| compound | space group | system | functional | remark | result |
|---|---|---|---|---|---|
| amorphous Bi66Zr34 oxynitride with 16% N | - | - | ML-r2SCAN | a learned potential made the glass | dielectric constant κ (static) 27 |
| Li2Rh2US6 | C2/m | Ni on Li's site | ML-HSE06 | further charges may be stable | (0/+) thermodynamic transition level above the valence band edge 1.0 eV |